Machine-learning estimates, not calculations

We ran surrogate HSE06 on the (Fe_{Al}–Al_{i}) defect complex in α-Al2O3 and found that its pairing energy (Fermi energy at the valence band edge, positive if bound) is -1.22 eV.